# Neural-network predictions (not simulated directly)

According to ML-r2SCAN+rVV10, amorphous Sb15Ag81Ge4 (remark: a learned potential made the glass) has a density of 8.6 g/cm³.
At the ML-r2SCAN+rVV10 level, LaWO5 (#63) shows a mean electron mass of 2.5 electron masses.